All values below are estimates from a machine-learned model of what the named method would give, not calculations or measurements. Some random noise has been added.

With the ML-r2SCAN functional, the interfacial segregation energy (energy at the preferred interface site, taking the semiconductor interior as zero) for the LaSi2 (ThSi2 type)/Ge(001) heterointerface hosting a substitutional Si atom (remark: an idealized interface) works out to about -0.2 eV.
For the Te-on-Si substitution where Yb3Ge5 meets Si(111) (remark: an idealized interface), the ML-r2SCAN energy of segregation (dopant at the optimal interface site minus dopant in the semiconductor) is -1.33 eV.
For Al at an interstitial site in the interfacial region of amorphous Al2Mg2O5/Si(001) (remark: an idealized interface; a learned potential made the glass), ML-r2SCAN gives the interfacial segregation energy (energy at the preferred interface site, taking the semiconductor interior as zero) as about -2.59 eV.
Based on ML-r2SCAN, the interfacial dopant segregation energy for the NbGe2/Si(111) interface with a single Ag interstitial (remark: an idealized interface) is estimated at -2.0 eV.
We consider the Te-on-Si substitution at the boundary between SiGe(110) and a film of Hf5Ga3 (remark: an idealized interface), for which the ML-r2SCAN segregation energy per dopant atom is -2.5 eV.
Question: For Cl at an interstitial site at the interface of Hf5Si3 on Ge(111) (remark: an idealized interface), what is the segregation energy (minimum dopant energy over interface sites minus its energy within the semiconductor) in ML-r2SCAN? Answer: about -3.29 eV.
Our ML-r2SCAN estimate of the segregation energy (energy change on moving the dopant from inside the semiconductor to its most stable interface site) for substitutional Zn at the Si(110) face beneath a layer of Hf2Au (relaxed from COD 1510176) (remark: an idealized interface) is -1.5 eV.
The ML-r2SCAN prediction for the segregation energy (dopant energy at the best interface site minus that inside the semiconductor) of the B interstitial at the boundary between Ge(001) and a film of Ir (remark: an idealized interface) is -2.8 eV.
In the ML-r2SCAN description of P on a host lattice site at the WNi4/Si(110) interface (remark: an idealized interface), the segregation energy (dopant energy at the best interface site minus that inside the semiconductor) is -1.14 eV.
The ML-r2SCAN number for the interfacial dopant segregation energy of Sb substituting for Si at the interface of SiGe(001) with an overlayer of CaBi2 (remark: an idealized interface) is -1.37 eV.
In the case of interstitial Hf sitting between the Ti5Ge3 film and the SiGe(110) surface (remark: an idealized interface), the segregation energy (energy change on moving the dopant from inside the semiconductor to its most stable interface site) from ML-r2SCAN is -1.7 eV.
For a system consisting of the Mg/Si(001) interface with one Cl atom in an interstitial position (remark: an idealized interface), the ML-r2SCAN segregation energy per dopant atom is about -2.75 eV.
For Cu (fcc) on Si(111) with an interstitial Ni atom at the interface (remark: an idealized interface), the bulk-to-interface segregation energy expected from ML-r2SCAN is -0.9 eV.
With ML-r2SCAN, the interfacial segregation energy (energy at the preferred interface site, taking the semiconductor interior as zero) for interstitial Cu at the plane of contact between Hf2Ni (relaxed from COD 1524523) and Si(001) (remark: an idealized interface) is about -1.3 eV.
Question: For the Ag_i defect where WGe2 meets Si(110) (remark: an idealized interface), what is the energy of segregation (dopant at the optimal interface site minus dopant in the semiconductor) in ML-r2SCAN? Answer: -1.97 eV.
With exchange and correlation described by ML-r2SCAN, the dopant segregation energy for the Cr_i defect at the Ru2Si (Co2Si type)/Ge(110) interface (remark: an idealized interface) is about -3.27 eV.
The predicted segregation energy for substitutional P on the Ge site at the plane of contact between Hf3Si2 and Ge(111) (remark: an idealized interface), using ML-r2SCAN, is -2.1 eV.
